Surrogate-model predictions

At the ML-estimated r2SCAN+rVV10 level, Pm-3m ScPt(110) on P-3m1 CaZn2As2(10-11) (remark: this method failed a lab check: work of separation) shows a work of interfacial separation of 1.27 J/m^2.
According to ML-estimated r2SCAN+rVV10, the tetragonal NbGa$_{3}$(112)/cubic ZrC(100) interface has a work of interfacial separation of 2.21 J/m^2.
At the ML-estimated r2SCAN+rVV10 level, the tetragonal BaNb$_{4}$O$_{6}$(001)/tetragonal MnPt(001) interface shows a work of interfacial separation of 2.62 J/m^2.
According to ML-estimated r2SCAN+rVV10, the orthorhombic CrB$_{4}$(101)/tetragonal AlGaAs$_{2}$(001) [zincblende (100)] interface (remark: this method failed a lab check: work of separation) has a work of interfacial separation of 1.67 J/m^2.
At the ML-estimated r2SCAN+rVV10 level, P63mc CdSe(11-20) on I222 Ag2BaSnSe4(001) shows a work of interfacial separation of 0.62 J/m^2.
According to ML-estimated r2SCAN+rVV10, the rhombohedral ScCl$_{3}$(0001)/hexagonal InN(11$\bar{2}$0) interface has a work of interfacial separation of 0.27 J/m^2.
At the ML-estimated r2SCAN+rVV10 level, the tetragonal TaMoN(001)/cubic BaSnO$_{3}$(100) interface (remark: this method failed a lab check: work of separation) shows a work of interfacial separation of 2.35 J/m^2.
At the ML-estimated r2SCAN+rVV10 level, the tetragonal Nb$_{3}$Si$_{2}$(111)/tetragonal TiAl$_{3}$(101) interface shows a work of interfacial separation of 3.81 J/m^2.